Approximate values: calculated results with some random noise added.

Evaluating the segregation energy at the most favorable site for a solid solution of molybdenum in silver at a temperature of 850 K with approximate DFT (r2SCAN) gives -0.24 eV.
Result for a solid solution of potassium in cobalt at a temperature of 400 K, approximate DFT (r2SCAN) level, segregation energy at the most favorable site: about -2.90 eV.
The segregation energy at the most favorable site obtained with approximate DFT (r2SCAN) for Ag in Ir at 850 K is -1.19 eV.
The segregation energy at the most favorable site for Ni in Ta at 700 K, according to approximate DFT (r2SCAN), is -1.3 eV.
We report the approximate DFT (r2SCAN) segregation energy at the most favorable site for B in Ru at 750 K as -2.2 eV.
When a solid solution of gold in silver at a temperature of 750 K is treated with approximate DFT (r2SCAN), the segregation energy at the most favorable site is about 0.1 eV.
Within approximate DFT (r2SCAN), the segregation energy at the most favorable site for a solid solution of molybdenum in copper at a temperature of 750 K comes to -0.60 eV.
Based on approximate DFT (r2SCAN), the segregation energy at the most favorable site for a solid solution of zinc in tantalum at a temperature of 800 K is estimated at -1.0 eV.
As for a solid solution of indium in rhodium at a temperature of 500 K, the segregation energy at the most favorable site with approximate DFT (r2SCAN) comes out at -0.4 eV.
For the segregation energy at the most favorable site for a solid solution of bromine in titanium at a temperature of 750 K, the approximate DFT (r2SCAN) value is -1.13 eV.
For a system consisting of a solid solution of aluminum in tungsten at a temperature of 400 K, the approximate DFT (r2SCAN) segregation energy at the most favorable site is about -0.89 eV.
